Predictions of a model fitted to DFT for real and hypothetical materials (not simulated directly):

We ran ML-r2SCAN with HSE06 band edges on N on S's site in Ca2SiS4 (Pnma) (remark: further charges may be stable) and found that its trap level E$_{t}$ − E$_{v}$ (0/+) is 0.58 eV.